Properties predicted by machine learning for real and hypothetical materials (not first-principles results)

| Crystal | Space group | Theory | Colour CIELAB (L*) |
|---|---|---|---|
| Y3Cu2Ag2P7 (yttrium copper silver phosphide) | C2, monoclinic | ML-DFT-r2SCAN | 71.6 |
| intermetallic PtMn4Ga2 | P2_1/m, monoclinic | ML-DFT-r2SCAN | 76.4 |
| Ba7In3N2 | Cmmm | ML-DFT-r2SCAN | 70.8 |
| Ni2NbSn | Fm-3m | ML-DFT-r2SCAN | 74.9 |
| Ti10Co3Sb3 (titanium cobalt antimonide) | P-62m, hexagonal | ML-DFT-r2SCAN | 78.0 |
| MgBa2GaN | P4/mmm | ML-r²SCAN+rVV10 | 64.6 |
| Li4Ti17Ga2As7C10 | P4/mmm | ML-DFT-r2SCAN | 73.0 |
| CuAlGeF | P4/nmm, tetragonal | ML-DFT-r2SCAN | 78.3 |
| CaLa2Mg9Al2Ga4 | Cm | ML-DFT-r2SCAN | 84.6 |
| intermetallic Pd3W2Ag9 | Immm, orthorhombic | ML-DFT-r2SCAN | 81.1 |
| La3Lu6Ge3Pd11 | Pnma, orthorhombic | ML-DFT-r2SCAN | 75.6 |
| Y2IrPtIn4 | Amm2 | ML-DFT-r2SCAN | 76.7 |